Estimated by a model fitted to DFT

When Hf(10-11) (P63/mmc) with a WC(11-20) (P-6m2) overlayer is calculated with ML-r²SCAN+rVV10, the interfacial work of separation is 5 J/m^2. When Mo(110) on a BaSO4(100) substrate is calculated with ML-r²SCAN+rVV10 (remark: this method failed a lab check: a work of adhesion's change between two substrates), the interfacial work of separation is 0.82 J/m^2. We ran ML-r²SCAN+rVV10 on Ta(111) (Im-3m) with a WC(10-10) (P-6m2) overlayer and found that its interfacial work of separation is 5.08 J/m^2. When ZrTe(10-11) (P-6m2) with a Ni3Se2(11-20) (R32) overlayer is calculated with ML-r²SCAN+rVV10, the interfacial work of separation is 2.95 J/m^2. We ran ML-r²SCAN+rVV10 on Ti8C5(0001) (R-3m) with a MoB2(10-14) (R-3m) overlayer and found that its interfacial work of separation is 4.93 J/m^2. When ScPtSb(110) (F-43m) with an Ir3Ge7(110) (Im-3m) overlayer is calculated with ML-r²SCAN+rVV10 (remark: this method failed a lab check: work of separation), the interfacial work of separation is 2.14 J/m^2. We ran ML-r²SCAN+rVV10 on P63mc ZnO(10-10) on Pnma Sr2Si(100) and found that its interfacial work of separation is 1.89 J/m^2. When InTe(111) (Fm-3m) with a CoAl(110) (Pm-3m) overlayer is calculated with ML-r²SCAN+rVV10, the interfacial work of separation is 1.86 J/m^2. When Pnma Cr3C(001) on Fd-3m LaRu2(111) is calculated with ML-r²SCAN+rVV10, the interfacial work of separation is 3.33 J/m^2. When R-3m PtCoO2(11-20) on Pnma PtSi(101) is calculated with ML-r²SCAN+rVV10, the interfacial work of separation is 2.33 J/m^2. We ran ML-r²SCAN+rVV10 on CaO(100) (Fm-3m) with a CuCrO2(1-102) (R-3m) overlayer and found that its interfacial work of separation is 0.85 J/m^2. When HoAs(100) (Fm-3m) with a TaMoN(001) (P4/nmm) overlayer is calculated with ML-r²SCAN+rVV10, the interfacial work of separation is 1.24 J/m^2. When ZrO2(100) (P42/nmc) with a CuAl(11-2) (C2/m) overlayer is calculated with ML-r²SCAN+rVV10 (remark: this method failed a lab check: work of separation), the interfacial work of separation is 1.54 J/m^2. When PtS(112) (P42/mmc) with a NbTe4(111) (P4/mcc) overlayer is calculated with ML-r²SCAN+rVV10 (remark: this method failed a lab check: work of separation), the interfacial work of separation is 1.17 J/m^2. We ran ML-r²SCAN+rVV10 on Ba2PCl(0001) (R-3m) with a Re(0001) (P63/mmc) overlayer (remark: this method failed a lab check: work of separation) and found that its interfacial work of separation is 0.69 J/m^2. When Fdd2 PtF4(010) on Pn-3m SiC2N4(111) is calculated with ML-r²SCAN+rVV10, the interfacial work of separation is 0.98 J/m^2.